These calculated values have been blurred a little, so none is exact

According to approximate HSE06, C on N's site next to interstitial Li in wurtzite GaN has a +1/0 charge-state transition energy above the VBM of 0.3 eV.
At the approximate HSE06 level, a missing zinc atom in zinc-blende ZnSe (remark: the host may rearrange around v_Zn(+1)) shows a transition level above valence band (+1/0) of 0.28 eV.